Approximate values from a learned model for real and hypothetical materials (not first-principles results).

Formula & Space group & Case & Method & Result \\
\hline
Ga$_{2}$NiS$_{4}$ & P3m1, #156 & evaluated at temperature T = 300 K & ML-r2SCAN meta-GGA & C$_{v}$-weighted anharmonic phonon linewidth as % of frequency 1.03 \\
SeAg & Pnma & - & ML-r2SCAN meta-GGA & spectral extent of optical hyperbolicity 0.483 eV \\
Re$_{2}$Ba$_{6}$SP$_{6}$ & Fm-3m, #225 & - & ML-r2SCAN meta-GGA & ε$_{2}$^inter(1.5 eV) 2.79 \\
IrTlF$_{6}$ & R-3, #148 & evaluated at temperature T = 300 K & ML-r2SCAN meta-GGA & κ$_{lat}$ (grain size 100 nm) 0.83 W/(m K) \\
In$_{0.625}$Ga$_{0.375}$As$_{0.5}$P$_{0.5}$/AlAs$_{0.5625}$P$_{0.4375}$ interface, pseudomorphic on GaSb(110) & - & - & ML-HSE06 with spin–orbit coupling & predicted E$_{g}$(AlAs$_{0.5625}$P$_{0.4375}$) 0.81 eV \\
Fe3Ge & P63/mmc & (10-11) surface & ML-r2SCAN meta-GGA & mean tensile surface stress (τ$_{11}$ + τ$_{22}$)/2 1.74 N/m \\
1:2 ordered perovskite Ta$_{2}$MgBa$_{3}$O$_{9}$ & - & evaluated at temperature T = 300 K & ML-r2SCAN meta-GGA & median heat-carrier lifetime 11.1 ps \\
InPd$_{2}$Ca$_{8}$ & P6$_{3}$/mmc, #194 & - & ML-r2SCAN meta-GGA & bare intraband plasma frequency ħω_p 2.36 eV \\
NbTbO$_{4}$ & P2/c, #13 & evaluated at temperature T = 300 K & ML-r2SCAN meta-GGA & C$_{v}$-weighted anharmonic phonon linewidth as % of frequency 1.94 \\
RuCoY$_{2}$Ge$_{4}$ & Amm2, #38 & - & ML-r2SCAN meta-GGA & lowest plasmon frequency 17.0 eV \\
B2 N1 Ni2 Tm1 & I4/mmm & - & ML-r2SCAN meta-GGA & DOS at the Fermi level 0.470 per eV per atom \\
O$_{3}$HfSb$_{4}$ & Cmmm, #65 & - & ML-r2SCAN meta-GGA & cohesion energy calculated with SO coupling 4.59 eV/atom \\
Ba$_{3}$Sb$_{2}$O & Pbam, #55 & evaluated at temperature T = 300 K & ML-r2SCAN+rVV10 & lattice heat conductivity 1.23 W/(m K) \\
Sn$_{2}$Pt$_{2}$Ba & C2/m, #12 & - & ML-r2SCAN meta-GGA & E$_{coh}$ per atom 4.80 eV/atom \\
Ir$_{8}$Ni$_{2}$Ag & C2/m, #12 & - & ML-r2SCAN meta-GGA & lowest plasma frequency ω$_{p}$ 3.04 eV \\
Sr$_{3}$Ge$_{2}$Sb$_{4}$ & P2$_{1}$/c, #14 & - & ML-r2SCAN meta-GGA & total magnetic moment per atom 0.000 μB/atom \\